{"compound": "a-Al0.45Ge0.44Ti0.11O1.78", "method": "ML-DFT-HSE06", "remark": "a learned potential made the glass", "predicted gap with tail states [eV]": 4.65}
{"compound": "a-Ga0.24Ge0.17Si0.13Te0.26S0.2", "method": "ML-DFT-HSE06", "remark": "a learned potential made the glass", "predicted gap without tail states [eV]": 1.84}
{"compound": "a-Al0.47Si0.44La0.09O1.72", "method": "ML-DFT-r2SCAN", "remark": "a learned potential made the glass", "predicted gap with tail states [eV]": 4.27}
{"compound": "amorphous Al62As38 oxynitride with 9% N", "method": "ML-DFT-r2SCAN", "remark": "a learned potential made the glass", "predicted gap with tail states [eV]": 3.23}
{"compound": "a-Ga0.08Si0.06Se0.17S0.69", "method": "ML-r²SCAN+D3", "remark": "a learned potential made the glass", "predicted gap without tail states [eV]": 1.85}
{"compound": "a-Ge0.26Sb0.26S0.48", "method": "ML-DFT-HSE06", "remark": "a learned potential made the glass", "predicted gap without tail states [eV]": 1.89}
{"compound": "a-Ge0.12Si0.08As0.1Te0.16Se0.54", "method": "ML-DFT-HSE06", "remark": "a learned potential made the glass", "predicted gap without tail states [eV]": 2.09}
{"compound": "a-Ga0.14Sb0.16Te0.7", "method": "ML-r²SCAN+D3", "remark": "a learned potential made the glass", "predicted gap without tail states [eV]": 0.96}
{"compound": "a-Al0.77Ga0.19Mg0.04O1.48", "method": "ML-DFT-HSE06", "remark": "a learned potential made the glass", "predicted gap with tail states [eV]": 4.86}
{"compound": "amorphous Si81Sc19 oxide", "method": "ML-DFT-r2SCAN", "remark": "a learned potential made the glass", "predicted gap with tail states [eV]": 4.50}
{"compound": "a-Ge0.24As0.26Te0.4Se0.1", "method": "ML-DFT-HSE06", "remark": "a learned potential made the glass", "predicted gap without tail states [eV]": 1.44}
{"compound": "amorphous As65Sc35 oxide", "method": "ML-DFT-HSE06", "remark": "a learned potential made the glass", "predicted gap with tail states [eV]": 4.78}